Estimated by a model fitted to DFT

Calculations on a S–Na defect pair (S_C–Na_i) in 4H-silicon carbide with ML-HSE06 yield a binding energy of the complex (positive if bound) for S_C^{•} + Na_i^{•} -> (S_C–Na_i)^{••} of -0.25 eV.